Surrogate-model predictions

ML-r²SCAN+rVV10 gives cubic NiMnSb(111) with a tetragonal W₂B(211) overlayer an interfacial work of separation of 3.87 J m-2.
ML-r²SCAN+rVV10 predicts that I-42m V3S(101) on C2/c Nb2O5(001) (remark: this method failed a lab check: work of separation) has an interfacial work of separation of 2.21 J m-2.